amorphous Ge6Al15Se79
functional: ML-r2SCAN+D3
remark: a learned potential made the glass
formation energy: -0.25 eV/atom

corundum-type In2S3, Sn(In)
functional: ML-HSE06
remark: further charges may be stable
(0/+) charge transition level above the VBM: 1.37 eV

In5Cu3 (I4/mcm, No. 140)
functional: ML-r²SCAN
compression modulus: 72 GPa

La11MnCu7P2O30 (Cc)
functional: ML-r2SCAN+U
CBM effective mass: 3.0 mₑ

Nd2P4O9 (P-1, No. 2)
functional: ML-r²SCAN
hole effective mass m_h*: 2.81 mₑ

NbSbSe5 (P2_1/c, No. 14)
functional: ML-HSE06
estimated bandgap energy: 0.55 eV

ZrOS (P2_1/m, No. 11)
functional: ML-r²SCAN
electronic part of the relative permittivity at the r²SCAN level: 6.77

LaSc0.25In0.75O3/Sr0.5Pb0.5Sn0.75Ti0.25O3 on SrHf0.75Ti0.25O3(001)
functional: an ML model of a dielectric-dependent hybrid + SOC
remark: this method failed a lab check
valence band lineup (LaSc0.25In0.75O3 measured from Sr0.5Pb0.5Sn0.75Ti0.25O3): -0.42 eV

a-NiAu (atomic ratio Ni:Au = 56:44)
functional: ML-r²SCAN
remark: a learned potential made the glass
volumetric mass density: 14.04 g cm⁻³

amorphous As86Al14 oxynitride with 18% N
functional: ML-r²SCAN
remark: a learned potential made the glass
formation energy: -1.72 eV/atom

Gd4SiS3 (I4/mmm)
functional: ML-r²SCAN
modulus of rigidity: 56 GPa

Os(0001) on LiYF4(112) (scheelite structure)
functional: ML-r2SCAN+rVV10 with HSE06 band edges
Schottky barrier Φ_n: 4.47 eV

Tc in Ta at 400 K
functional: ML-r²SCAN
grain boundary segregation free energy: -0.23 eV

Zn5SeS4 (I4/mmm), interstitial Se
functional: ML-HSE06
remark: further charges may be stable
(0/+) charge transition level above the VBM: 0.53 eV

V6Ni16Ge7 (Fm-3m, No. 225)
functional: ML-r2SCAN, quasi-harmonic to first order
average linear CTE at 300 K (r2SCAN): 11.3 ppm/°C

Ba3GdTiS6 (R-3c, No. 167), Va(Ti)
functional: ML-HSE06
remark: further charges may be stable
(-/0) charge transition level above the VBM: 0.72 eV

monolayer SnS in contact with AuAl2(111)
functional: ML-r2SCAN+rVV10
unrelaxed work of separation W_sep: 1.16 J m-2

Y3ScSi2C(10-14) surface (R3m, No. 160)
functional: ML-r²SCAN
E_surf: 1.23 J m-2

interface of AlAs with Zn0.4375Cd0.4375Mg0.125Se on a (001) GaSb substrate
functional: ML-HSE06 + SOC
remark: this method failed a lab check
valence band lineup (AlAs measured from Zn0.4375Cd0.4375Mg0.125Se): 0.66 eV

ZrAl3 deposited on O-terminated diamond(100)
functional: ML-r2SCAN with HSE06 band edges
remark: this method failed a lab check
Schottky barrier Φ_n: 3.01 eV

melt-quenched amorphous B16.9P12Al6.3O64.8
functional: ML-r2SCAN with HSE06's shift
remark: a learned potential made the glass; this method failed a lab check
estimated optical band gap (Tauc): 7.70 eV

R-3m Bi2Te2Se(0001) on Fm-3m BaF2(110), fit 3
functional: ML-r2SCAN+rVV10 with HSE06 band edges
valence band lineup (Bi2Te2Se measured from BaF2): 3.25 eV

Li2CuGeS4 (C2, No. 5)
functional: ML-r²SCAN
estimated bandgap energy: 0.00 eV

TiSc3 (Pm-3m, No. 221), Sc diffusion via vacancies, path: the easiest
functional: ML-r2SCAN on a learned potential's paths
migration energy barrier: 0.53 eV